Values estimated by a neural network

Sc3Cu [Pm-3m], (310) surface / ML-r2SCAN meta-GGA / work function Φ: 3.28 eV
Ta5GaRu2 [I4/mcm], (310) surface / ML-r2SCAN meta-GGA / work function Φ: 4.18 eV
(11-20)-oriented rhombohedral Hg6Tl surface [R-3] / ML-r2SCAN meta-GGA / work function Φ: 4.01 eV
(10-14)-oriented rhombohedral MgTi6Ni7 surface [R-3] / ML-r2SCAN meta-GGA / work function Φ: 3.73 eV
(311)-oriented tetragonal CaZn6Ga2 surface [P4/mmm] / ML-r2SCAN meta-GGA / work function Φ: 4.01 eV
(0001)-oriented hexagonal In3B surface [P6322] / ML-r2SCAN meta-GGA / work function Φ: 3.93 eV
(310)-oriented orthorhombic Ti3Co surface [Immm] / ML-r2SCAN meta-GGA / work function Φ: 3.78 eV
FeIr3 [R-3m], (10-17) surface / ML-r2SCAN meta-GGA / work function Φ: 5.22 eV